Estimated by a model fitted to DFT

| Crystal | Theory | Remark | Interfacial work of separation [J/m^2] |
|---|---|---|---|
| YSe (100) [Fm$\bar{3}$m]/CdAs$_{2}$ (100) [I4$_{1}$22] interface | ML-r²SCAN+rVV10 | this method failed a lab check: work of separation | 1.2 |
| Ir (110) [Fm$\bar{3}$m]/Ta$_{3}$B$_{2}$ (110) [P4/mbm] interface | ML-r²SCAN+rVV10 | - | 6.01 |
| BaO-terminated BaTiO$_{3}$ (001)/CuAu (101) interface | ML-r²SCAN+rVV10 | this method failed a lab check: a work of adhesion's change between two substrates | 0.74 |
| NdAlO$_{3}$ (10$\bar{1}$4) [R$\bar{3}$c]/ZnS (110) [F$\bar{4}$3m] interface | ML-r²SCAN+rVV10 | - | 0.89 |
| ZrTe$_{2}$ (0001) [P$\bar{3}$m1]/Mo$_{2}$C (101) [Pbcn] interface | ML-r²SCAN+rVV10 | - | 1.73 |
| P63/mcm Ti5Si3(0001) on R-3m La2GeI2(0001) | ML-r²SCAN+rVV10 | this method failed a lab check: work of separation | 1.02 |
| Ti$_{2}$GaN (0001) [P6$_{3}$/mmc]/Ti$_{2}$AlC (0001) [P6$_{3}$/mmc] interface | ML-r²SCAN+rVV10 | - | 4.91 |
| YbIn (111) [Pm$\bar{3}$m]/La$_{2}$Si$_{2}$O$_{7}$ (001) [P2$_{1}$/c] interface | ML-r²SCAN+rVV10 | this method failed a lab check: work of separation | 1.77 |
| CuInS$_{2}$ (110) [I$\bar{4}$2d]/NdScO$_{3}$ (100) [Pnma] interface | ML-r²SCAN+rVV10 | - | 1.15 |
| MoP (0001) [P$\bar{6}$m2]/GaS (0001) [P6$_{3}$/mmc] interface | ML-r²SCAN+rVV10 | this method failed a lab check: work of separation | 1.3 |
| ZrSiO$_{4}$ (100)/Ba (110) interface | ML-r²SCAN+rVV10 | this method failed a lab check: a work of adhesion's change between two substrates | 0.99 |
| BaAg$_{2}$ (112) [Imma]/MgAg (110) [Pm$\bar{3}$m] interface | ML-r²SCAN+rVV10 | - | 1.42 |
| Fm-3m CoSi2(110) on C2/c Ta2O5(100) | ML-r²SCAN+rVV10 | this method failed a lab check: work of separation | 1.01 |
| P-3m1 CaMg2N2(0001) on P-3m1 MgI2(0001) | ML-r²SCAN+rVV10 | - | 0.22 |
| TaC (100) [Fm$\bar{3}$m]/RbBr (110) [Fm$\bar{3}$m] interface | ML-r²SCAN+rVV10 | this method failed a lab check: work of separation | 0.43 |
| Ca$_{3}$SiO (001) [Pnma]/AlP (110) [F$\bar{4}$3m] interface | ML-r²SCAN+rVV10 | - | 1.21 |
| CoPt (001) [P4/mmm]/AlN (10$\bar{1}$0) [P6$_{3}$mc] interface | ML-r²SCAN+rVV10 | this method failed a lab check: work of separation | 2.59 |
| CaCrO$_{4}$ (110) [I4$_{1}$/amd]/Ag$_{2}$SeO$_{4}$ (001) [Fddd] interface | ML-r²SCAN+rVV10 | - | 0.9 |
| CsBr (110) [Pm$\bar{3}$m]/RbN$_{3}$ (112) [I4/mcm] interface | ML-r²SCAN+rVV10 | - | 0.44 |
| MoO$_{3}$ (100)/Al (111) interface | ML-r²SCAN+rVV10 | this method failed a lab check: a work of adhesion's change between two substrates | 2.31 |
| Pnma Pt2Ge3(201) on P63mc CdS(11-20) | ML-r²SCAN+rVV10 | this method failed a lab check: work of separation | 0.84 |
| Hf$_{3}$Ge (110) [P4$_{2}$/n]/HfSi$_{2}$ (010) [Cmcm] interface | ML-r²SCAN+rVV10 | - | 4.85 |
| Fe$_{3}$Si (111) [Fm$\bar{3}$m]/TiSi$_{2}$ (021) [Cmcm] interface | ML-r²SCAN+rVV10 | - | 4.05 |
| LaGa$_{2}$ (10$\bar{1}$1) [P6/mmm]/CuInSe$_{2}$ (110) [I$\bar{4}$2d] interface | ML-r²SCAN+rVV10 | this method failed a lab check: work of separation | 1.34 |
| BeTe (110) [F$\bar{4}$3m]/KBiS$_{2}$ (10$\bar{1}$4) [R$\bar{3}$m] interface | ML-r²SCAN+rVV10 | - | 0.42 |
| Pm-3m TiRe(100) on R3m GeTe(11-20) | ML-r²SCAN+rVV10 | this method failed a lab check: work of separation | 3.3 |
| Cu$_{3}$Au (111) [Pm$\bar{3}$m]/LaZn (111) [Pm$\bar{3}$m] interface | ML-r²SCAN+rVV10 | - | 2.57 |
| Co (0001) [P6$_{3}$/mmc]/KLaO$_{2}$ (10$\bar{1}$4) [R$\bar{3}$m] interface | ML-r²SCAN+rVV10 | this method failed a lab check: work of separation | 0.69 |
| Nb$_{3}$Sn (111) [Pm$\bar{3}$n]/Sr (0001) [P6$_{3}$/mmc] interface | ML-r²SCAN+rVV10 | - | 1.92 |
| Hf$_{2}$S (0001) [P6$_{3}$/mmc]/Ag$_{2}$SeO$_{4}$ (011) [Fddd] interface | ML-r²SCAN+rVV10 | this method failed a lab check: work of separation | 5.78 |
| YNi$_{2}$ (111) [Fd$\bar{3}$m]/V$_{2}$GaC (0001) [P6$_{3}$/mmc] interface | ML-r²SCAN+rVV10 | - | 3.63 |
| ScGe (010) [Cmcm]/Sr$_{2}$Nb$_{2}$O$_{7}$ (010) [Cmc2$_{1}$] interface | ML-r²SCAN+rVV10 | this method failed a lab check: work of separation | 1.72 |